These calculated values have been blurred a little, so none is exact.

For a Σ5(210) Cu GB with S_Cu at the compressed site, the segregation energy per defect expected from approximate r2SCAN (Ansatz, on a learned potential's structure, mesh ang: 32) is -1.37 eV.
We report the approximate r2SCAN segregation energy per defect for a (10-15) grain boundary in Ru with interstitial S at site 1 as about -2.3 eV.
Modelling a Σ = 5 (310) boundary in tungsten containing carbon in interstitial void 1 with approximate r2SCAN (Ansatz, on a learned potential's structure, mesh ang: 24, spin orbit: True), one finds that the segregation energy per defect is -2.87 eV.
For reference, the approximate r2SCAN segregation energy per defect for the Σ9(114) W GB interstitially co-doped with Si (position 1) and C (position 3) is -1.69 eV.
If you need the segregation energy per defect for the C-doped Cu Σ13(510) grain boundary (configuration 2, tight substitutional site), approximate r2SCAN (Ansatz, on a learned potential's structure, coarse mesh) gives -0.5 eV.
What does approximate r2SCAN (VASP, on a learned potential's structure, mesh ang: 24) give for the segregation energy per defect of the Cu Σ19(116) GB with C_i at site 1 and C_Cu at the loose site? about -1.88 eV.
System: the C-doped Mo Σ3(110) twist GB (interstitial site 2); functional: approximate r2SCAN (Ansatz, on a learned potential's structure, coarse mesh); segregation energy per defect: -0.79 eV.
